Predictions of a model fitted to DFT for real and hypothetical materials (not simulated directly):

Calculations on interstitial H in Si(CN2)2 (Pn-3m) with an ML model of the study of a defect (r2SCAN, against HSE06's band edges) (remark: further charges may be stable) yield a formation energy of the defect with the Fermi level at mid-gap, under growth conditions that favour it of 1.91 eV.

With ML-r2SCAN with HSE06 band edges, we obtain for Se replacing P (SeP) in orthorhombic zinc tin phosphide ZnSnP14 (No. 62) (in the growth regime where the defect forms most readily) (remark: further charges may be stable) a defect formation energy at mid-gap of 0.87 eV.

With ML-r2SCAN+rVV10 with HSE06 band edges, we obtain for Y vacancy in Cs4Y8Sb4Se7S (I-4m2) (in the growth that favours it most) (remark: further charges may be stable) a defect formation energy at mid-gap of 2.03 eV.

With ML-r2SCAN+rVV10 with HSE06 band edges, we obtain for Ni on Ga's site in AgGaSe2 (I-42d) (in the growth that favours it most) (remark: further charges may be stable) a defect formation energy at mid-gap of 0.62 eV.

With an ML model of the study of a defect (r2SCAN, against HSE06's band edges, with one trapped carrier's self-interaction removed), we obtain for Mo replacing Ta (MoTa) in rhombohedral ordered LiTa0.125Nb0.875O3 (No. 146) (remark: further charges may be stable) a formation energy of the defect with the Fermi level at mid-gap, under growth conditions that favour it of -0.88 eV.

With ML-r2SCAN+rVV10 with HSE06 band edges, we obtain for a vacancy on the Mg sublattice (VMg) in tetragonal ordered Mg0.25Cd0.25Zn0.5Se (No. 121) (in the growth regime where the defect forms most readily) (remark: further charges may be stable) a defect formation energy at mid-gap of 1.44 eV.

With ML-r2SCAN with HSE06 band edges, we obtain for N replacing O (NO) in triclinic TaZnO3F (No. 2) (in the growth regime where the defect forms most readily) (remark: further charges may be stable) a defect formation energy at mid-gap of 1.91 eV.

Calculations on Al replacing Mg (AlMg) in magnesium oxide MgO (in the growth regime where the defect forms most readily) with ML-r2SCAN with HSE06 band edges (remark: further charges may be stable) yield a defect formation energy at mid-gap of -0.67 eV.

Calculations on N replacing O (NO) in monoclinic ZnC2O4 (No. 14) (in the growth regime where the defect forms most readily) with ML-r2SCAN with HSE06 band edges (remark: further charges may be stable) yield a defect formation energy at mid-gap of 2.46 eV.

With an ML model of the study of a defect (r2SCAN, against HSE06's band edges), we obtain for Cu on Ag's site in Ag2GeSeS2 (Cmc21) (remark: further charges may be stable) a formation energy of the defect with the Fermi level at mid-gap, under growth conditions that favour it of 0.11 eV.

With ML-r2SCAN+rVV10 with HSE06 band edges, we obtain for a Tb-on-Ag substitution in tetragonal AgCuZnSnTe₄ (I4̄) (optimal growth conditions for forming the defect) (remark: further charges may be stable) a defect formation energy at mid-gap of 2.46 eV.

Calculations on interstitial S (S_{i}) in triclinic LiSnAs3P4Os3 (No. 2) with an ML model of the study of a defect (r2SCAN, against HSE06's band edges) (remark: further charges may be stable) yield a formation energy of the defect with the Fermi level at mid-gap, under growth conditions that favour it of 3.25 eV.

Calculations on Ir replacing Si (IrSi) in trigonal Ga3Sr3SbSi2O14 (No. 150) (in the growth regime where the defect forms most readily) with ML-r2SCAN with HSE06 band edges (remark: further charges may be stable) yield a defect formation energy at mid-gap of 1.90 eV.

Calculations on Sc replacing Al (ScAl) in κ-Al2O3 (in the growth regime where the defect forms most readily) with ML-r2SCAN with HSE06 band edges (remark: further charges may be stable) yield a defect formation energy at mid-gap of 0.77 eV.

Calculations on a vacancy on the Si sublattice (VSi) in tetragonal ordered CdGe0.5Si0.5As2 (No. 82) (in the growth regime where the defect forms most readily) with ML-r2SCAN+rVV10 with HSE06 band edges (remark: further charges may be stable) yield a defect formation energy at mid-gap of 1.58 eV.

With ML-r2SCAN+rVV10 with HSE06 band edges, we obtain for Be replacing Ga (BeGa) in tetragonal Ga2TeSe2 (No. 109) (in the growth regime where the defect forms most readily) (remark: further charges may be stable) a defect formation energy at mid-gap of 0.35 eV.